Estimates, from a fitted model

# ML-estimated direct band gap [eV]; ML-estimated band gap E_g [electron volts]; ML-estimated T_m [K]; ML-estimated bulk modulus [GPa]; ML-estimated mean atomic volume [Å³]
scandium sesquiselenide (Sc<sub>2</sub>Se<sub>3</sub>): 1.60 1.5 1800 56 23.9
Ge<sub>0.81</sub>Sn<sub>0.19</sub>: 0.48 0.44 820 70 24.5
Ge<sub>0.28</sub>Si<sub>0.72</sub>S: 2.22 1.9 990 28.0 22.2
KEuHoTe3: 1.35 1.8 1500 27.5 35.4
Tl2RuF6: 2.01 2.0 750 27.3 16.53
Fe<sub>1.31</sub>V<sub>0.69</sub>O<sub>3</sub>: 1.32 0.9 1700 147 10.97
Ge<sub>5</sub>Te<sub>4</sub>O: 0.50 0.65 780 31.7 26.0
SiWSe<sub>4</sub>: 1.33 1.2 1300 38.0 22.8
Ca0.98Cu0.02O: 4.57 4.9 2800 115 13.74
Sn3IrAs3: 0.66 0.36 1100 91 22.2
SbNSe: 1.67 1.3 790 32.7 22.0
Rb<sub>1.9</sub>Cs<sub>0.1</sub>PtC<sub>2</sub>: 2.04 2.0 1200 35.6 26.5
HoSrAgO<sub>3</sub>: 3.75 3.4 1800 101 16.09
KBaAsS<sub>4</sub>: 3.03 2.9 1000 21.5 28.0
As1 Cd1 K1 S4: 3.10 2.6 860 20.5 26.3
K2AgBi(IBr2)2: 2.52 2.2 740 20.4 36.0
SiSe<sub>1.97</sub>S<sub>0.03</sub>: 2.87 1.8 930 14.7 28.4
Li<sub>3</sub>BiC<sub>4</sub>BrN<sub>3</sub>: 4.15 3.4 700 19.5 17.44
Li<sub>3</sub>VSe<sub>4</sub>: 2.12 1.8 850 14.2 25.7
Cd<sub>4</sub>GeTe<sub>6</sub> (Cc): 1.09 1.0 1000 31.6 32.2
K<sub>2</sub>Ta<sub>4</sub>O<sub>11</sub>: 4.48 3.9 1900 129 13.97
Na<sub>3</sub>HoBr<sub>6</sub>: 5.46 5.1 870 16.3 30.4
Rb<sub>2</sub>AgBiBr<sub>2.7</sub>I<sub>3.3</sub>: 2.27 2.0 760 20.0 38.9
Ba<sub>3</sub>Ag<sub>2</sub>Si<sub>2</sub>Se<sub>8</sub>: 2.56 2.5 1300 40.0 27.3